# Surrogate-model predictions for possibly hypothetical materials (not first-principles results)

ML-r2SCAN+rVV10 gives Pb$_3$Th$_2$SnTe$_6$ (space group P3m1) a bulk modulus of 37 GPa.